Compound & Symmetry & Method & Unscreened plasma frequency [eV] \\
\hline
La3Pt2Sb4 & C2/m, No. 12 & ML-r2SCAN+rVV10 & 2.5 \\
Sc2Zn3Al2 & Cmmm, No. 65 & ML-DFT-r2SCAN & 4.4 \\
Y6CoAs2 & Imm2, No. 44 & ML-DFT-r2SCAN & 1.4 \\
Ti6Tl2Ir3Pb4 & I4/mmm, No. 139 & ML-DFT-r2SCAN & 2.7 \\